Estimates for ideal, clean interfaces

| Formula | Theory | Remark | Work of interfacial separation [J/m²] |
|---|---|---|---|
| AlInAs₂(112) [zincblende (110)]/BiInO₃(100) | ML-predicted r2SCAN+rVV10 | - | 1.51 |
| P6/mmm SrAg5(10-10) on P63/mmc InGaO3(0001) | ML-predicted r2SCAN+rVV10 | this method failed a lab check: work of separation | 2.03 |
| VRh₃(100)/Ba₂PbO₄(001) | ML-predicted r2SCAN+rVV10 | this method failed a lab check: work of separation | 2.22 |
| Fm-3m ThSe(100) on Ibam Ti6Ge5(010) | ML-predicted r2SCAN+rVV10 | - | 1.96 |